crystal; functional; remark; ΔEc (second layer relative to the first layer) [eV]
junction between Ga0.875In0.125As and Al0.375Ga0.625As0.5625Sb0.4375 on InP(001); ML-HSE06+SOC; this method failed a lab check; 0.7
junction between In0.375Ga0.625As0.375Sb0.625 and Al0.875In0.125Sb on In0.6875Al0.3125Sb(001); ML-HSE06+SOC; this method failed a lab check; 1.1
junction between Cd0.0625Mg0.9375Se0.6875Te0.3125 and Zn0.5625Hg0.4375S on InP(001); ML-HSE06+SOC; this method failed a lab check; -1.3
InSb/In0.75Al0.25As0.5625Sb0.4375 on In0.0625Ga0.9375Sb(001); ML-HSE06+SOC; this method failed a lab check; -0.2
junction between Ga0.25In0.75P and In0.25Al0.75As0.875Sb0.125 on GaAs(001); ML-HSE06+SOC; this method failed a lab check; 0.2
junction between Ga0.25In0.75As and Ga0.375Al0.625Sb on GaSb(001); ML-HSE06+SOC; this method failed a lab check; 1.4
junction between In0.375Ga0.625As0.8125Sb0.1875 and Mg0.3125Cd0.6875S on Zn0.5Cd0.5Se(001); ML-HSE06+SOC; this method failed a lab check; 0.3
junction between GaSb0.75As0.25 and In0.375Al0.625As0.5625P0.4375 on AlP0.5Sb0.5(001); ML-HSE06+SOC; this method failed a lab check; 0.0
Zn0.1875Cd0.8125Se/Cd0.5625Mg0.4375Se on InAs0.8125P0.1875(001); ML-HSE06+SOC; this method failed a lab check; 0.4
junction between In0.25Al0.625Ga0.125Sb and AlSb on InAs(001); ML-HSE06+SOC; this method failed a lab check; 0.0
junction between AlP and Al0.75Ga0.25As0.5625P0.4375 on InP(001); ML-HSE06+SOC; this method failed a lab check; 0.2
junction between Ga0.8125In0.1875Sb and InP on In0.25Al0.75As(001); ML-HSE06+SOC; this method failed a lab check; -0.3
junction between In0.5625Al0.4375As0.875P0.125 and InP on InP(001); ML-HSE06+SOC; this method failed a lab check; -0.2
In0.125Al0.5Ga0.375Sb/InAs on InSb(110); ML-HSE06+SOC; this method failed a lab check; -1.2
junction between Al0.25Ga0.75As0.0625Sb0.9375 and ZnTe on In0.875Ga0.125As(110); ML-HSE06+SOC; this method failed a lab check; 0.4
junction between ZnTe0.9375Se0.0625 and InP0.1875As0.8125 on In0.875Al0.125P(001); ML-HSE06+SOC; this method failed a lab check; -1.4
In0.25Ga0.75As0.3125Sb0.6875/In0.25Al0.0625Ga0.6875As0.1875Sb0.8125 on GaSb(001); ML-HSE06+SOC; this method failed a lab check; 0.2
junction between In0.8125Ga0.1875As0.75P0.25 and Ga0.625Al0.375As on GaAs(001); ML-HSE06+SOC; this method failed a lab check; 0.8
junction between In0.1875Al0.25Ga0.5625As0.375P0.625 and Ga0.75Al0.25As on GaAs(001); ML-HSE06+SOC; this method failed a lab check; -0.1
junction between In0.1875Ga0.8125As0.3125Sb0.6875 and Al0.0625In0.9375As on GaSb(110); ML-HSE06+SOC; this method failed a lab check; -0.4
junction between Cd0.4375Zn0.5625S and Zn0.75Hg0.25S on GaAs(001); ML-HSE06+SOC; this method failed a lab check; -0.2
junction between AlSb0.9375As0.0625 and AlAs0.125P0.6875Sb0.1875 on InP(001); ML-HSE06+SOC; this method failed a lab check; -0.5
CdS0.5Se0.5/AlP0.375Sb0.625 on In0.5Al0.5As(001); ML-HSE06+SOC; this method failed a lab check; 0.9
junction between Al0.75In0.25As and Ge0.96875Si0.03125 on GaAs(001); ML-HSE06+SOC; this method failed a lab check; -0.1
junction between Cd0.8125Zn0.1875Se and In0.4375Al0.5625As0.25Sb0.75 on InP(001); ML-HSE06+SOC; this method failed a lab check; 0.9
junction between In0.375Al0.125Ga0.5As0.8125P0.1875 and MgSe0.125S0.875 on In0.5Al0.5As(001); ML-HSE06+SOC; this method failed a lab check; 0.8
junction between GaN and In0.3125Al0.4375Ga0.25N on AlN(0001); ML-HSE06+SOC; this method failed a lab check; -0.5
junction between Al0.25In0.75P and Al0.375Ga0.625As0.0625P0.9375 on GaAs(001); ML-HSE06+SOC; this method failed a lab check; -0.2
junction between Zn0.5Cd0.25Mg0.25S0.6875Se0.3125 and Si0.71875Ge0.21875Sn0.0625 on Ge(110); ML-HSE06+SOC; this method failed a lab check; -0.1
junction between In0.6875Ga0.3125As0.1875Sb0.8125 and Ga0.1875Al0.8125Sb on GaSb(001); ML-HSE06+SOC; this method failed a lab check; 0.9
junction between CdS and Al0.4375In0.5625P on GaAs0.5Sb0.5(001); ML-HSE06+SOC; this method failed a lab check; 0.7
junction between InP0.8125As0.1875 and Al0.875In0.125Sb on InAs(110); ML-HSE06+SOC; this method failed a lab check; 1.1